Machine-learning estimates, not calculations

According to ML-predicted r2SCAN, migration of interstitial Na in ZrO2 (P21/c) (monoclinic, charge +1) has a hopping barrier for long-range diffusion of 2.36 eV.

At the surrogate r2SCAN level, the -2 state of interstitial Te in monoclinic HfO2 shows a long-range migration barrier of 2.07 eV.

At the ML-r2SCAN level, the interstitial Ta atom in the +3 charge state in rhombohedral LaAlO3 shows a migration barrier of 2.15 eV.

According to ML-estimated HSE06, Ag migration by the interstitial mechanism in In2O3 (Ia-3) (bixbyite, charge +2) has a migration barrier of 0.74 eV.

According to ML-predicted HSE06, Sb on interstitial sites [+3] in WSe2 (bulk 2H) has a migration enthalpy of 1.6 eV.

According to ML-predicted r2SCAN, C interstitial, q = 0 in SnO (P4/nmm) (tetragonal) has a migration barrier of 1.38 eV.

At the ML-estimated r2SCAN level, Nb on interstitial sites, q = +1 in α-quartz SiO2 shows a migration barrier of 1.12 eV.

At the ML-predicted r2SCAN level, Mg in interstitial configuration [0] in β-Si3N4 shows an energy barrier for diffusion (excluding formation) of 0.36 eV.

According to ML-estimated r2SCAN, the Ni interstitial carrying total charge +1 in rutile TiO2 has a migration barrier of 0.44 eV.

At the surrogate HSE06 level, migration of interstitial titanium in GaN (P63mc) (wurtzite, charge +4) shows a hopping barrier for long-range diffusion of 1.84 eV.

At the surrogate r2SCAN level, vacancy-mediated Re_Ti (V_Ti partner) in TiC (rock-salt) shows a long-range migration barrier of 5.19 eV.

According to surrogate r2SCAN, Ge in interstitial configuration [+2] in Sc2O3 (bixbyite) has a hopping barrier for long-range diffusion of 1.46 eV.

According to surrogate r2SCAN, interstitially diffusing C [+4] in zinc-blende ZnSe has a migration energy of 1.51 eV.

According to ML-predicted r2SCAN, the In interstitial with charge +3 in CaF2 (Fm-3m) (fluorite-type) has a kinetic barrier to long-range diffusion of 2.29 eV.

According to ML-predicted r2SCAN, interstitial Pd diffusion in ZnTe (F-43m) (zinc-blende, charge +2) has a migration enthalpy of 0.65 eV.

At the ML-estimated HSE06 level, interstitial vanadium diffusion in GaP (doubly positive) shows a migration barrier of 1.49 eV.